Estimates from a network trained on simulations (not simulated directly):

ML-r2SCAN meta-GGA predicts that Pt7Ga (Fm-3m) has an estimated bandgap of 0.00 eV.

ML-r2SCAN meta-GGA gives Li9Nb3Te4Se6S2 (Cmm2) (remark: without LO-TO splitting) a highest phonon wavenumber at q = 0 (without LO–TO splitting) of 493 1/cm.

ML-r2SCAN meta-GGA gives Hf2Zr4Pb3N3 (P63/mmc) a ΔH_f of -1.08 eV/atom.

ML-r2SCAN meta-GGA predicts that La3Ag7Si4 (C2/m) has an estimated bandgap of 0.00 eV.

an ML model of a dielectric-dependent hybrid with spin–orbit coupling predicts that the BiScO3/Ba0.5Pb0.5SnO3 interface on a (001) KTa0.75Nb0.25O3 substrate (remark: this method failed a lab check) has a conduction-band offset (second layer minus the first layer) of -1.06 eV.

an ML model of the study of a defect (r2SCAN+rVV10, against HSE06's band edges) gives an Al_Ge center in ordered GeSe0.25S0.75 (P-1) (remark: further charges may be stable) a defect formation energy at mid-gap under the most favorable growth conditions of 1.67 eV.

ML-r2SCAN+rVV10 with HSE06 band edges predicts that a Bi3Se4(0001) (R-3m) contact to CaPtO3(011) (Cmcm) (remark: this method failed a lab check) has an electron barrier height of 1.61 eV.

ML-r2SCAN+rVV10 gives Tl4TiSe4 (Ibam) an estimated bandgap of 1.67 eV.